Estimates, from a fitted model

# ML-estimated thermal conductivity [W/(m K)]; ML-estimated formation enthalpy [eV/atom]; ML-estimated bulk modulus [GPa]; ML-estimated Debye temperature [kelvins]
Zr3Cd4S10 = 1.43 -1.28 64 251
B0.9Ni0.1 = 56 -0.11 220 1083
ZnGaC4N7 = 3.75 0.09 27 293
CrTe0.7Sb0.3 = 4.70 -0.27 54 218
Sc0.44Al0.56N = 11.5 -1.82 170 752
GdIn3S9Sm2 = 0.89 -1.54 76 273
B2La2O8Ti = 2.47 -3.36 120 480
Cd0.4Hg0.6S = 1.30 -0.45 54 175
BiCoNb = 9.6 -0.05 140 270
Bi3LuSe6 = 0.84 -0.70 45 178
Ag2S3Ti = 0.377 -0.75 56 202
BrCl (P2_1/c, no. 14) = 1.21 -0.12 7.5 129
Ba0.9Sr0.1Ga2GeS6 = 0.90 -1.17 42 274
ZnAgBiS3 = 0.51 -0.46 47 208
Zn2O = 8.3 -0.97 79 291
NdLiSb2 = 15.3 -0.97 56 244
AgAs2 = 3.97 0.01 65 215
Cs0.4K0.6Fe2P2 = 4.50 -0.55 48 330
Gd3HoO6 = 4.28 -3.82 140 372
CaMnP2 = 4.18 -0.88 71 396
Ge3S10Sr4 = 1.31 -1.44 42 270
KSmW2O8 = 2.64 -2.71 100 316
MgSn0.94Ge0.06P2 = 7.0 -0.42 63 349
CuSbS = 2.63 -0.22 63 255